Estimates, from a fitted model

For each compound: ML-estimated elastic stiffness c_11 [GPa]; ML-estimated highest Γ-point phonon frequency [cm-1]; ML-estimated shear modulus G [GPa]; ML-estimated volume per atom [Å³ per atom]; ML-estimated formation enthalpy [eV per atom]
Au0.8Sn0.2 | 140, 136, 19.9, 18.01, -0.05
Sn0.38Ir0.62O2 | 320, 773, 91, 11.17, -1.21
CrGe2 | 210, 268, 85, 14.39, -0.04
Ru0.7Pd0.3 | 440, 252, 130, 13.90, 0.04
H1.75F0.25 | 3.3, 3378, 1.90, 11.24, -0.21
Mn0.98Mg0.01Ca0.01CO2.95Br0.05 | 220, 1451, 45.9, 10.57, -1.86
Li3Be3InN4 | 240, 872, 88, 9.07, -0.84
MgBi3TeAs3S12 | 51, 404, 15.4, 24.5, -0.35